Surrogate-model predictions

Q: What does ML-r2SCAN+rVV10 give for Cu3Au-type PaIr3(100) covered by tetragonal BaNb4O6(100)?
A: The work of separation is 4.4 J/m².

Task: estimate the ML-r2SCAN+rVV10 result for cubic KTaO3(110) covered by pyrite-type CuS2(110) (remark: this method failed a lab check: work of separation).
Answer: work of separation 1.03 J/m²

Q: What does ML-r2SCAN+rVV10 give for orthorhombic SrRuO3(010) covered by cubic LaCd(110)?
A: The work of separation is 3.45 J/m².

Task: estimate the ML-r2SCAN+rVV10 result for Ga(010) deposited on Ta2O5(100) (B-type pentoxide type) (remark: this method failed a lab check: a work of adhesion's change between two substrates).
Answer: work of separation 0.67 J/m²

Task: estimate the ML-r2SCAN+rVV10 result for tetragonal Sm2O2Te(101) covered by cubic Fe(111) (remark: this method failed a lab check: work of separation).
Answer: work of separation 1.83 J/m²

Q: What does ML-r2SCAN+rVV10 give for monoclinic MgV2O6(001) covered by fcc Pd(110) (remark: this method failed a lab check: work of separation)?
A: The work of separation is 1.11 J/m².

Q: What does ML-r2SCAN+rVV10 give for CrB-type NiB(010) covered by hexagonal YB2(10-10)?
A: The work of separation is 3.9 J/m².

Task: estimate the ML-r2SCAN+rVV10 result for I4/mmm Pa(110) on P42/mnm NiF2(100) (remark: this method failed a lab check: work of separation).
Answer: work of separation 1.27 J/m²

Task: estimate the ML-r2SCAN+rVV10 result for orthorhombic CsCuO(010) covered by rhombohedral CaCO3(10-11).
Answer: work of separation 0.83 J/m²

Q: What does ML-r2SCAN+rVV10 give for monoclinic TiO(201) covered by hexagonal TaB2(10-11)?
A: The work of separation is 2.54 J/m².

Q: What does ML-r2SCAN+rVV10 give for P21/m Ir4Si5(100) on Fm-3m NbN(100)?
A: The work of separation is 2.2 J/m².

Task: estimate the ML-r2SCAN+rVV10 result for C15 LuIr2(111) covered by β-Ta2N(0001).
Answer: work of separation 6.44 J/m²

Q: What does ML-r2SCAN+rVV10 give for Pm-3m Ti3AlC(110) on I-42d AgInS2(110) (remark: this method failed a lab check: work of separation)?
A: The work of separation is 3.31 J/m².

Q: What does ML-r2SCAN+rVV10 give for Fm-3m GeTe(100) on R-3m RbDyS2(0001)?
A: The work of separation is 0.24 J/m².

Q: What does ML-r2SCAN+rVV10 give for trigonal MgAl2C2(0001) covered by cubic PdCu3(111) (remark: this method failed a lab check: work of separation)?
A: The work of separation is 2.24 J/m².

Task: estimate the ML-r2SCAN+rVV10 result for orthorhombic TcP3(100) covered by hexagonal BeO(0001)B.
Answer: work of separation 0.67 J/m²